Formula & Symmetry & Theory & Conduction-band spin-splitting constant α [eV Å] \\
\hline
monoclinic Zn2HgCs2Te4 & #12 & ML-r2SCAN+SOC & 0.0000 \\
rhombohedral ZnTiO3 & #148 & ML-r2SCAN+SOC & 0.0000 \\
trigonal LaSrRbBr6 & #163 & ML-r2SCAN+SOC & 0.0000 \\
monoclinic ZrSr7C3Cl6O12 & #4 & ML-r2SCAN+SOC & 0.0672 \\
monoclinic C18I12Br2 & #14 & ML-r2SCAN+SOC & 0.0000 \\
monoclinic Ba2GeSe2S2 & #11 & ML-r2SCAN+SOC & 0.0000 \\
monoclinic LiXe3F12Nb & #4 & ML-r2SCAN+SOC & 0.0727 \\
orthorhombic Ca2PO4Br & #57 & ML-r2SCAN+SOC & 0.0000 \\
triclinic AgPdCl3O9 & #2 & ML-r2SCAN+SOC & 0.0000 \\
monoclinic In2BaPo4GeS2 & #7 & ML-r2SCAN+SOC & 0.8777 \\
monoclinic Ba2GeO4 (dibarium germanate) & #12 & ML-r2SCAN+SOC & 0.0000 \\
orthorhombic GdCrO3 (gadolinium orthochromite) & #62 & ML-r2SCAN+SOC & 0.0003 \\
monoclinic Hg3Rb2K12Fr3H23 & #12 & ML-r2SCAN+SOC & 0.0000 \\
triclinic Si22H24N4O8 & #2 & ML-r2SCAN+SOC & 0.0000 \\
monoclinic YPb2NaF8 & #10 & ML-r2SCAN+SOC & 0.0000 \\
triclinic Ag2Al2USr2BaSe10 & #2 & ML-r2SCAN+SOC & 0.0000 \\